Estimated by a model fitted to DFT

[estimated HSE06 hybrid DFT] 4H-carborundum, complex of a Na interstitial defect and a vanadium interstitial defect: binding energy Eb (positive = bound) for Na_i⁺¹ + vanadium_i⁺¹ → (Na_i–vanadium_i)⁺² = 0.01 eV
[surrogate HSE06 hybrid DFT] monoclinic hafnium dioxide (P2_1/c), complex of an Al substitutional on Hf and a vanadium interstitial defect: binding energy Eb (positive = bound) for neutral defects = 4.22 eV
[surrogate HSE06 hybrid DFT] diamond cubic Si (Fd-3m), Ag on Si's site next to N on Si's site: binding energy Eb (positive = bound) for Ag_Si⁰ + N_Si⁺¹ → (Ag_Si–N_Si)⁺¹ = 1.61 eV
[ML-HSE06 hybrid DFT] α-gallium(III) nitride, Si_Ga-Fe_i: binding energy Eb (positive = bound) for Fermi energy at mid-gap = -0.5 eV
[ML-estimated HSE06 hybrid DFT] C (Fd-3m), I on C's site next to interstitial Be: binding energy Eb (positive = bound) for I_C⁺² + Be_i⁺¹ → (I_C–Be_i)⁺³ = -0.66 eV
[ML-estimated HSE06 hybrid DFT] alpha-aluminium oxide, Si_Al-K_i: binding energy Eb (positive = bound) for Si_Al⁺¹ + K_i⁺¹ → (Si_Al–K_i)⁺² = -0.29 eV
[ML-HSE06 hybrid DFT] rutile germanium oxide (P4_2/mnm), I_O-H_i: binding energy Eb (positive = bound) for Fermi energy at the conduction band edge = -0.12 eV
[surrogate HSE06 hybrid DFT] wurtzite aluminium nitride (P6_3mc), Ca_Al-N_i: binding energy Eb (positive = bound) for neutral defects = 2.25 eV